Estimated by a model fitted to DFT

4H-SiC, Cl atom at an interstitial site beside substitutional Pd on the Si sublattice | surrogate HSE06 | charge-conserving binding energy for Pd_Si(0) + Cl_i(+1) → Pd_Si–Cl_i(+1) 0.89 eV